Properties predicted by machine learning for possibly hypothetical materials (not calculations):

We ran ML-r2SCAN on dysprosium indium germanide (Dy$_3$In$_3$Ge$_8$) [Pm, #6] and found that its shear modulus is 38.9 GPa.
When calcium palladium germanide (Ca$_3$PdGe$_3$) [C2/m, #12] is calculated with ML-r²SCAN+rVV10, the shear modulus is 40.3 GPa.
We ran ML-HSEsol on NaCaBrF4 [Pnma] and found that its electronic permittivity is 2.18.
When yttrium palladium germanide (Y$_2$Pd$_3$Ge$_2$) [R3m, #160] is calculated with ML-r2SCAN, the plasma frequency is 3.18 eV.
We ran ML-r²SCAN+rVV10 on single-layer InSe/Zn (0001) and found that its unrelaxed work of separation is 0.35 J/m².
When amorphous Te49Ge30Se21 is calculated with ML-r²SCAN+rVV10 (remark: a learned potential made the glass), the density is 5.10 g/cm³.
We ran ML-r²SCAN+rVV10 on single-layer WSe$_2$/In (101) and found that its unrelaxed work of separation is 0.39 J/m².
We ran ML-RPBE on the (001) surface of LiSr2BiSe [P21/m] and found that its adsorption energy of CO by RPBE is -0.24 eV.
When rubidium titanium tin germanide (Rb$_{21}$Ti$_5$Sn$_7$Ge$_6$) [C2/c, #15] is calculated with ML-r2SCAN, the energy of formation is -0.25 eV per atom.
We ran ML-r²SCAN+rVV10 on potassium tin nitride (KSnN) [P6$_3$mc, #186] and found that its predicted band gap is 1.57 eV.
When a-B$_7$Co$_{60}$Fe$_{26}$Zr$_7$ is calculated with ML-r2SCAN (remark: a learned potential made the glass; the modulus is about 15% above a fully relaxed glass's), the Young's modulus is 151 GPa.
When non-crystalline In$_2$O$_3$-SnO$_2$-Ga$_2$O$_3$-Al$_2$O$_3$ (37.3 mol% In$_2$O$_3$, 15.1 mol% Ga$_2$O$_3$ and 6.3 mol% Al$_2$O$_3$, balance SnO$_2$) is calculated with ML-r2SCAN (remark: a learned potential made the glass), the static dielectric constant is 14.5.
When ScNi$_2$Ga/GaN (10$\bar{1}$0) is calculated with ML-r²SCAN with HSE06 band edges (remark: this method failed a lab check), the electron barrier is 0.81 eV.
We ran ML-r2SCAN on Rb$_2$Co$_6$Bi$_4$As$_4$Au [P$\bar{6}$m2, #187] and found that its plasma frequency is 2.64 eV.
We ran ML-r²SCAN+U on the (111) surface plane of rubidium lithium lanthanum fluoride (Rb$_2$LiLaF$_6$) [Fm$\bar{3}$m, #225] and found that its ionization potential is 7.20 eV.
When amorphous Ge23Si9Ga17S51 is calculated with ML-r²SCAN+D3 (remark: a learned potential made the glass), the formation energy is -0.39 eV/atom.
We ran ML-r²SCAN+rVV10 with HSE06 band edges on InGaAs$_2$ (100) (P$\bar{4}$m2) [zincblende (110)]/AlF$_3$ (11$\bar{2}$0) (R$\bar{3}$c), fit 2 and found that its valence offset (film less substrate) is 7.02 eV.
When a-B$_{21}$Co$_{79}$ is calculated with ML-r2SCAN (remark: a learned potential made the glass), the formation energy is 0.04 eV/atom.
We ran ML-r²SCAN+rVV10 on a (010)-oriented Pa$_4$SbS$_8$ surface [Cm, #8] and found that its surface energy is 0.78 J/m².
When a TiC (100) (Fm$\bar{3}$m)/Cu$_2$ZnSiTe$_4$ (001) (I$\bar{4}$2m) Schottky contact is calculated with ML-r²SCAN+rVV10 with HSE06 band edges (remark: this method failed a lab check), the electron barrier is 0.65 eV.
When amorphous Si63Mg21Al16 oxide is calculated with ML-r2SCAN (remark: a learned potential made the glass), the formation energy is -2.95 eV/atom.
When the SrZr$_{0.5}$Sn$_{0.5}$O$_3$/SrHf$_{0.75}$Sn$_{0.25}$O$_3$ interface grown on LaScO$_3$(001) is calculated with an ML model of a dielectric-dependent hybrid + SOC (remark: this method failed a lab check), the electron barrier from the first layer into the second is 0.05 eV.
When Ca$_2$Pd$_5$Ga$_5$ intermetallic [Pmmm, #47] is calculated with ML-r2SCAN, the shear modulus is 47.7 GPa.
We ran ML-r²SCAN+rVV10 with HSE06 band edges on Im-3m K(100) on P4/nmm LaOBr(001) (remark: this method failed a lab check) and found that its electron barrier is 0.25 eV.